Estimates, from a fitted model

Columns: ML-estimated thermal conductivity k [W/(m K)]; ML-estimated Debye temperature θ_D [K]; ML-estimated bulk modulus [GPa]; ML-estimated volume per atom [Å³]
TmGaO3, 7.3 486 185 11.73
BiAg$_3$C$_4$, 11.7 201 58 17.32
Ca$_{2.62}$Fe$_{0.38}$Al$_2$Si$_3$O$_{12}$H$_{0.28}$, 4.64 747 155 10.47
Cd$_2$Ge, 12.1 231 59 22.7
Ga$_{0.02}$Fe$_{1.98}$O$_3$, 10.2 583 213 10.10
HgTaTe$_2$, 2.96 130 39.6 27.0
AgCd$_3$AlS$_5$, 1.04 230 60 23.1
Co$_2$RbBr$_5$, 0.91 134 13.9 29.2
Li4Si4WO12, 4.06 562 75 11.25
Gd2GeO5, 2.79 362 102 14.13
InGdAg$_2$O$_{12}$Si$_4$, 1.64 410 116 13.14
Cu$_{0.73}$Cd$_{0.27}$Se, 10.1 212 67 22.1
PtBiEr, 2.58 207 116 24.0
BiGaSe$_3$, 0.75 179 33.4 27.2
SnCo$_2$C$_2$S$_7$, 2.48 239 27.4 19.52
Hg$_4$Cd$_2$Eu$_3$Sb$_3$Se$_{15}$, 0.498 163 42.6 27.2
CsBaSbS4, 0.76 159 18.4 31.5
ZnAg$_4$Si$_2$S$_7$, 0.334 242 60 20.7
Li2ZrSeO6, 3.56 585 119 10.47
CrH$_5$C$_2$SN$_2$O$_3$, 2.10 314 19.7 11.41
Al$_{0.02}$In$_{0.98}$Cu$_{0.55}$Ag$_{0.4}$Te$_2$, 1.56 178 39.3 30.9
CuCr0.88Sn1.12S4, 1.26 301 76 19.03
LaGdO3, 2.12 384 135 15.52
Ag$_2$Ga$_2$Eu, 25.9 196 64 21.2